Surrogate-model predictions

Compound & Functional & Interface separation energy [J m⁻²] \\
\hline
tetragonal ZnSiAs₂(101)/tetragonal GeO₂(110) junction & ML-r²SCAN+rVV10 & 0.63 \\